formula, space group, case, theory, remark, result
double-layer ScAgP2Se6, -, -, ML-r2SCAN+rVV10, this method failed a lab check, work of separation W_sep 0.25 J/m²
Pa-3 PdSb2(100) on Pcca BiGaO3(001), -, -, ML-r2SCAN+rVV10, this method failed a lab check, W_sep 0.6 J/m²
a-Si0.68Sc0.2Sr0.12OxNy (N/(N+O) = 0.22), -, -, ML-r2SCAN, a learned potential made the glass, formation energy per atom -2.7 eV/atom
C1 Cr2 Sc2 Si2, C2/m, (010) surface, ML-r2SCAN, -, surface energy γ 2.1 J/m²